# Neural-network predictions for known or invented materials (not simulated directly)

With ML-r2SCAN+rVV10 with HSE06 band edges, we obtain for a TiO2(100) (P4_2/mnm)/tetragonal ZnF2(100) junction a valence offset (film less substrate) of 1.91 eV.

Calculations on InAs0.875P0.125/Zn0.5625Mg0.4375Se on GaSb(001) with ML-HSE06 + spin-orbit coupling (remark: this method failed a lab check) yield an electron barrier from the first layer into the second of 0.94 eV.

With ML-r2SCAN+rVV10, we obtain for the tetragonal Cu2CdGeSe4(103)/cubic InP(110) interface (remark: this method failed a lab check) a work of separation of 1.06 J/m².

Calculations on AuIrBr6 (space group P-1) with ML-r2SCAN+rVV10 yield a predicted band gap of 0.41 eV.

With ML-DD-RSH-CAM, we obtain for interstitial P in Sr2PN3 (space group C2/m) (remark: further charges may be stable) a transition level above valence band (+1/0) of 2.20 eV.

Calculations on the (0001) surface of Zr2Al3C4 (space group P63/mmc) with an ML model of the study of adsorption in HSE06+D4 (starting from r2SCAN's structures) yield an adsorption energy of Cl by HSE06+D4 of -2.58 eV.

With ML-HSE06 + spin-orbit coupling, we obtain for Mg0.1875Zn0.8125O/Mg0.375Zn0.625O on ZnO(0001) (remark: this method failed a lab check) a hole barrier from the first layer into the second of 0.20 eV.

With ML-r2SCAN+rVV10, we obtain for monolayer phosphorene on Sc(0001) a unrelaxed work of separation of 4.81 J/m².

Calculations on ordered NaTa0.25Nb0.75O3 (space group R3) with ML-DFT-HSE06 (remark: without LO-TO splitting) yield a top optical phonon of 936 cm-1.

Calculations on the B32 LiGa(110)/cubic LaPt2(110) interface with ML-r2SCAN+rVV10 (remark: this method failed a lab check) yield a work of separation of 2.43 J/m².

Calculations on CeThZr4N8 (space group Amm2) with ML-DFT-r2SCAN yield an energy of formation of -1.81 eV/atom.

Calculations on Cl incorporated on the S sublattice in silicon disulfide (space group Ibam) with ML-r2SCAN+rVV10 with HSE06 band edges (remark: further charges may be stable) yield a transition level above valence band (+1/0) of 2.00 eV.

Calculations on the cubic MgSe2(100)/hexagonal Zr5Al3C(10-10) interface with ML-r2SCAN+rVV10 (remark: this method failed a lab check) yield a work of separation of 2.64 J/m².

With ML-r2SCAN+rVV10, we obtain for Sn(100) on MgCO3(10−14) (calcite structure) (remark: this method failed a lab check) a work of separation of 0.33 J/m².

Calculations on AgFeOs (space group Imma) with ML-DFT-r2SCAN yield an energy of formation of 0.26 eV/atom.

Calculations on an isolated Mg solute atom in fcc rhodium with ML-DFT-r2SCAN yield a heat of solution from its element of -0.83 eV.

With ML-r2SCAN+rVV10, we obtain for paired Y-on-Zn and Zn-on-Y antisites in spinel Y2ZnS4 (charge: 0) an energy to exchange two nearby atoms of 1.47 eV.

Calculations on Y2Ni2Ga (space group C2/c) with ML-DFT-r2SCAN yield a plasma frequency of 2.91 eV.

With ML-HSE06 + spin-orbit coupling, we obtain for InAs0.8125Sb0.1875/In0.1875Al0.8125As0.1875Sb0.8125 on In0.625Al0.375As(001) (remark: this method failed a lab check) a hole barrier from the first layer into the second of -0.03 eV.

With ML-DFT-r2SCAN, we obtain for a neutral missing Si atom in CuNi3Si8 (space group Pm-3m) (Si-rich growth conditions) a defect formation energy of 1.02 eV.

With ML-r2SCAN+rVV10, we obtain for monolayer BiOBr on AuIn2(111) a unrelaxed work of separation of 0.28 J/m².

Calculations on the KTa0.5Nb0.5O3–PbTiO3 heterointerface, pseudomorphic on NdScO3(001) with an ML model of a dielectric-dependent hybrid + spin-orbit coupling (remark: this method failed a lab check) yield an electron barrier from the first layer into the second of 0.13 eV.

With ML-DFT-r2SCAN, we obtain for a (001)-oriented Cs2RbTlO3 surface (space group C2/m) a surface energy of 0.26 J/m2.

With ML-r2SCAN+rVV10 with HSE06 band edges, we obtain for Cl incorporated on the S sublattice in Sr2SnS4 (space group Ama2) (remark: further charges may be stable) a transition level above valence band (0/-1) of 2.44 eV.

With ML-r2SCAN+rVV10, we obtain for a (001)-oriented BaGa2GeAu2S7 surface (space group P-1) (from the bulk band edges) an ionization energy of 5.06 eV.

Calculations on the Al3Sc(111)/LaGaO3(120) (orthorhombic perovskite structure) interface with ML-r2SCAN+rVV10 with HSE06 band edges yield an electron barrier of 1.81 eV.

Calculations on SrGeZrO5 (space group C2/c) with ML-r2SCAN+U yield a hole mass of 2.65 m_e.

Calculations on O incorporated on the Te sublattice in AgCdAlTe3 (space group C222_1) (in the growth regime where the defect forms most readily) with ML-r2SCAN+rVV10 with HSE06 band edges (remark: further charges may be stable) yield a formation energy with Fermi level in mid gap of 2.75 eV.

With ML-r2SCAN+rVV10, we obtain for the MnCl(OH) bilayer (remark: this method failed a lab check) a work of separation of 0.413 J/m².

Calculations on Ti2WO6 (space group Pmma) with ML-DFT-r2SCAN yield a bulk modulus of 241 GPa.

Calculations on BaNa8ZrSi3Hg3O16 (space group P3) with ML-DFT-r2SCAN yield an energy of formation of -2.21 eV/atom.

With ML-DFT-r2SCAN, we obtain for a neutral missing Co atom in LaCoAs2 (space group Cmcm) (Co-rich growth conditions) a defect formation energy of 0.33 eV.